According to ML-r2SCAN meta-GGA, orthorhombic PbAsF [Pmm2] has an interband contribution to ε2 at 1.5 eV of 5.45. According to ML-r2SCAN meta-GGA, orthorhombic Y₃GaS₆ [Cmc2₁] has a longitudinal piezoelectric e constant maximised over direction of 0.10 C/m².